NbVInC (P63mc) | ML-DFT-r2SCAN | interband imaginary permittivity ε″ at 1.5 eV 19.5
Ba4CuAgS3O3 (P-1), at 300 K | ML-DFT-r2SCAN | κ_lat (grain size 100 nm) 1.23 W/(m K)